Estimates for ideal, clean interfaces

ML-r²SCAN+rVV10 run on Ta3Al2C(110)/Nb3Al2C(110) stack finished: ideal work of separation (W_sep) = 6 J/m^2
ML-r²SCAN+rVV10 run on Sr2Ru3O10(100)/In(101) stack finished: ideal work of separation (W_sep) = 1.7 J/m^2